Properties predicted by machine learning for materials that may not exist (not first-principles results)

We ran ML-r²SCAN + SOC on sodalite-type Ca4Al6O12Te and found that its valence-band spin splitting is 0.0 meV.
We ran ML-r²SCAN + SOC on Pb2LaSbO6 in C2/m and found that its valence-band spin splitting is 0.0 meV.
We ran ML-r²SCAN + SOC on C16H14N4OS in P-1 and found that its valence-band spin splitting is 0.0 meV.
We ran ML-r²SCAN + SOC on scandium(III) chloride in C2/m and found that its valence-band spin splitting is 0.0 meV.
We ran ML-r²SCAN + SOC on Li3 O6 Se2 Tl1 in P-3 and found that its valence-band spin splitting is 0.0 meV.
We ran ML-r²SCAN + SOC on potassium tetraiodozincate in P21 and found that its valence-band spin splitting is 0.8 meV.
We ran ML-r²SCAN + SOC on rubidium dichromate in P-1 and found that its valence-band spin splitting is 0.0 meV.
We ran ML-r²SCAN + SOC on Na1 O6 Pt1 Rb1 S1 in P-31c and found that its valence-band spin splitting is 0.0 meV.
We ran ML-r²SCAN + SOC on Gd4 In2 O12 U1 in C2 and found that its valence-band spin splitting is 11.8 meV.
When Na2Sc2ZrSe6 in C2/m is calculated with ML-r²SCAN + SOC, the valence-band spin splitting is 0.0 meV.
We ran ML-r²SCAN + SOC on Ba2MnMoO6 in Fm-3m and found that its valence-band spin splitting is 0.0 meV.
We ran ML-r²SCAN + SOC on Ca8Cd7As6Se6 in Pm and found that its valence-band spin splitting is 0.0 meV.
When Ac1 Rb2 Sc1 Se4 in P2/m is calculated with ML-r²SCAN + SOC, the valence-band spin splitting is 0.0 meV.
We ran ML-r²SCAN + SOC on Bi2 Cd1 Cs4 in R-3m and found that its valence-band spin splitting is 0.0 meV.
When C8H19ClIN in P-1 is calculated with ML-r²SCAN + SOC, the valence-band spin splitting is 0.0 meV.
When K2 Mg1 S4 Si1 in P42/mcm is calculated with ML-r²SCAN + SOC, the valence-band spin splitting is 0.0 meV.
When MgCl2·2H2O in C2/m is calculated with ML-r²SCAN + SOC, the valence-band spin splitting is 0.0 meV.
When Pb6O(BO3)3Br in Pbcm is calculated with ML-r²SCAN + SOC, the valence-band spin splitting is 0.0 meV.
When Li2H17C17I3O9 in P1 is calculated with ML-r²SCAN + SOC, the valence-band spin splitting is 9.3 meV.
When boron monoxide in R-3m is calculated with ML-r²SCAN + SOC, the valence-band spin splitting is 0.0 meV.
When Fr2RbTlF4 in P2/m is calculated with ML-r²SCAN + SOC, the valence-band spin splitting is 0.0 meV.
When B11 H15 N3 O2 in C2/c is calculated with ML-r²SCAN + SOC, the valence-band spin splitting is 0.0 meV.
When Ge1 Mg1 O5 Ti1 in P1 is calculated with ML-r²SCAN + SOC, the valence-band spin splitting is 0.0 meV.
When CaSi(BO3)2 in R-3 is calculated with ML-r²SCAN + SOC, the valence-band spin splitting is 0.0 meV.